Note: every value here is a machine-learned estimate of the named method's result; none was calculated or measured. Some random noise has been added.

The table lists the ML-predicted HSE06 E$_{bind}$ (neutral pair from neutral constituents, isolated defects minus complex) for Mo$_{Zr}$–Ti$_{i}$ in baddeleyite (ZrO$_2$) as about 4.57 eV.
With exchange and correlation described by ML-predicted HSE06, the binding energy (positive if they attract) (between neutral defects) for the F(i)-H(O) associate in rutile germanium(IV) oxide (P42/mnm, tetragonal) is 5.6 eV.
For a system consisting of the first-neighbour pair formed by substitutional Sb on the Mo site and an adsorbed Cr atom in monolayer MoS2, the ML-predicted HSE06 association energy (energy released on pairing, with all species neutral) is 3.49 eV.
The entry for Se on C's site next to interstitial Mn in 3C-SiC (F-43m) records the ML-predicted HSE06 E_bind (isolated defects minus complex) for neutral defects as 0.4 eV.
For H on O's site next to Ni on Hf's site in monoclinic HfO2 (P21/c), the association energy (neutral defects, positive = bound) expected from ML-predicted HSE06 is about 1.43 eV.
With ML-predicted HSE06, the binding energy for neutral pair from neutral constituents (positive = bound) for a nearest-neighbor N_{O}–N_{O} pair in MgO is -0.6 eV.
Question: For H on C's site next to interstitial vanadium in 3C-SiC (F-43m), what is the binding energy (positive if they attract) (between neutral defects) in ML-predicted HSE06? Answer: 3.68 eV.
Applied to a nickel substitutional on silicon neighboring a sulfur substitutional on carbon in 4H-silicon carbide, ML-predicted HSE06 gives the E_bind (positive = bound) for neutral pair from neutral constituents as about 4.2 eV.
Result for the Cl-Nb pair (Cl_O–Nb_Sn) in α-tin monoxide (No. 129), ML-predicted HSE06 level, Eb (neutral pair from neutral constituents, isolated defects minus complex): about 0.09 eV.
Checked the ML-predicted HSE06 pairing energy (neutral defects, positive if bound) for the Ba<sub>Ti</sub>–Ga<sub>Ti</sub> pair in anatase (titanium(IV) oxide) and got -0.53 eV.
Checked the ML-predicted HSE06 complex binding energy for neutral pair from neutral constituents (positive if bound) for a nearest-neighbor Si_O–Te_O pair in C-type scandium sesquioxide and got 1.0 eV.
Modelling S on P's site next to interstitial Ru in zinc-blende GaP (F-43m) with ML-predicted HSE06, one finds that the association energy (neutral pair from neutral constituents, positive means attraction) is about 0.51 eV.
In the case of an arsenic dopant on an indium site complexed with a tantalum dopant on an indium site (As_In–Ta_In) in InP, the binding energy (positive if they attract) (between neutral defects) from ML-predicted HSE06 is about 0.76 eV.
If ML-predicted HSE06 is used for the defect formed when the V_Te defect captures the Cr adatom in monolayer MoTe2, the resulting pair dissociation energy (energy needed to split the neutral pair into isolated neutral defects) is 0.6 eV.
